IrAlZrTh in Immm, No. 71 by ML-r2SCAN -> shear modulus G 45.5 GPa
NpTlO₄ in C2/c, No. 15 by ML-r²SCAN+rVV10 -> shear modulus G 21.5 GPa
Zr20InCo3Bi12Sb in C2 by ML-PBEsol -> shear modulus G 54 GPa
ZrYC₂ in R-3m, No. 166 by ML-r2SCAN -> shear modulus G 110 GPa
CuAgBa₂Sb₂ in P-6m2, No. 187 by ML-r²SCAN+rVV10 -> shear modulus G 31.6 GPa
La2Fe3Sn4 in Cmcm by ML-r2SCAN -> shear modulus G 40.7 GPa
VTa in Pm-3m by ML-r2SCAN -> shear modulus G 57 GPa
NbZr₃Ce₂Sc₂Se₈ in Cmmm, No. 65 by ML-LDA -> shear modulus G 47.9 GPa
GeF₄ in P-4m2, No. 115 by ML-r²SCAN+rVV10 -> shear modulus G 14.5 GPa
BaMn₂F₆ in P4₂/mnm, No. 136 by ML-r2SCAN -> shear modulus G 20.9 GPa
NaYTeSe in R3m by ML-r²SCAN+rVV10 -> shear modulus G 25.2 GPa
Os₃O₂Se₆ in R-3, No. 148 by ML-r2SCAN -> shear modulus G 66 GPa
Sn2SeS3 in P63/mmc by ML-r²SCAN+D4 -> shear modulus G 19.8 GPa
RaSi6 in I-4 by ML-r2SCAN -> shear modulus G 46.8 GPa
AlNaRb₂Sb₂ in Ibam, No. 72 by ML-r²SCAN+rVV10 -> shear modulus G 12.1 GPa
MnSb2F8 in C2/m by ML-r²SCAN+U -> shear modulus G 14.0 GPa
RbSr₄B₃O₉ in Pnma, No. 62 by ML-r2SCAN -> shear modulus G 38.1 GPa
Ta₃Ca₉N₂ in P-3m1, No. 164 by ML-r2SCAN -> shear modulus G 19.1 GPa
ordered Pb₂Zr₀.₅Ti₀.₅O₆ in C2, No. 5 by ML-r²SCAN+rVV10 -> shear modulus G 57 GPa
Pd₆Ba₂Ge₃ in P-62m, No. 189 by ML-r2SCAN -> shear modulus G 27.8 GPa
Fe3MnSi in R3m by ML-r2SCAN -> shear modulus G 78 GPa
NbHf₂Sb in P4₂/mmc, No. 131 by ML-r2SCAN -> shear modulus G 41.6 GPa
VZn₄La₅ in P4/mmm, No. 123 by ML-r2SCAN -> shear modulus G 24.9 GPa
Sc6PtZn5 in Cmmm by ML-r2SCAN -> shear modulus G 50 GPa
ZnNi₃Y₃ in Cmcm, No. 63 by ML-r2SCAN -> shear modulus G 26.0 GPa
Cr₆Rh₄FeLi in P4/mmm, No. 123 by ML-PBEsol -> shear modulus G 99 GPa
Nb2Mo2MnBeAlP in C2 by ML-r2SCAN -> shear modulus G 113 GPa
TaSrGe₃ in P6₃/mmc, No. 194 by ML-r2SCAN -> shear modulus G 59 GPa
AlGe₆As in I-42m, No. 121 by ML-r2SCAN -> shear modulus G 49 GPa
W₃V₃N₄ in P4mm, No. 99 by ML-r2SCAN -> shear modulus G 200 GPa
Ag₃Po₁₄Bi₁₂Te₇ in P-3m1, No. 164 by ML-r²SCAN+rVV10 -> shear modulus G 15.2 GPa
Ga₉Be₂Ta₅Sr₆ in P3m1, No. 156 by ML-r2SCAN -> shear modulus G 35.0 GPa